{"compound": "SrNiIr", "space_group": "Imma", "method": "ML-r2SCAN+rVV10", "B0 [GPa]": 127}